Estimates, from a fitted model

Columns: ML-estimated atomic volume [Å³]; ML-estimated fusion temperature [K]
O4K11PCrIN2 = 25.3, 1010
K5CAgSe3O3 = 25.2, 790
AlP2O4 = 13.79, 904
Ba4SmIn3O10 (barium samarium indium oxide) = 17.04, 1864
Ce3Sn13Ir4 intermetallic = 23.0, 1462
SrTaFePO6 = 12.77, 1624
K2P3H27N8 = 10.63, 403
RbH2Cs3S = 35.4, 690
TmSnB (thulium tin boride) = 18.12, 1815
Nd4Si2S3O7 = 15.69, 1971
Nb2CdP6O21 [Pnma] = 14.24, 1166
In0.2C15.8H12O2S9 = 13.53, 496
Cs2ZrAu2S4 = 28.4, 1293
SnH8C4Cl2O3 = 12.02, 408
Ge3Na3O16P4 = 11.23, 1236
Nd2Ba2ZnPtO8 = 14.58, 1821
Na6Tl2CoSi2O9 = 14.52, 1086
DyTl5Ag8S8 (dysprosium thallium silver sulfide) = 22.7, 1005
Fe0.48Co0.52B (iron cobalt boride) = 8.06, 1724
CrH17N4Br2O3 = 10.00, 553
Ce12Ni7Sn intermetallic = 24.9, 957
Cs2S2I3O4F6 = 23.9, 401
NaInW4Pb4O16 = 14.83, 1229
Cs2Mg2S3O12 = 15.16, 1075
KY(Te2O5)2 [P4_2/nbc] = 17.22, 1111
Na2.91Cu0.09Fe2Se4 = 23.5, 985
Ca2Ge6Ni = 19.69, 1075
Ho0.94Nd0.06 intermetallic = 31.2, 1574
RbLiH4Mo2N2O6 = 13.57, 757
K2TeCl4O = 27.5, 650
Zr0.95Ni0.05S3 (zirconium nickel sulfide) = 20.7, 1461
Mg4ZnCd2Se7 (magnesium zinc cadmium selenide) = 26.0, 1431